Predictions of a model fitted to DFT for possibly hypothetical materials (not first-principles results):

formula; symmetry; functional; result
AlCo6W; P4_1, #76; ML-r²SCAN; crystal density 10.2 g/cc
Bi2InLu6Te4S8; R-3m, #166; ML-r²SCAN; P-wave velocity VP 3.13 km/s
Ti4SnAsP2; P-6m2; ML-r²SCAN; minimum unscreened plasma frequency 2.24 eV
C22H24N2O6Mo; P1, #1; ML-r2SCAN+rVV10 shifted to the HSE06 gap; Δn(λ → ∞) 0.178
NbFeAs2Te2; Imm2, #44; ML-r²SCAN; total DOS at the Fermi energy calculated with SOC 0.292 per eV per atom
NiSc4N2; Cmcm, #63; ML-r²SCAN; ħω of the lowest plasmon 13.0 eV
GaPdU; P-62m, #189; ML-r²SCAN; ν 0.332
Hf3Mn3Na2O10; C2/c, #15; ML-r2SCAN+U; maximum local magnetic moment 4.2 Bohr magnetons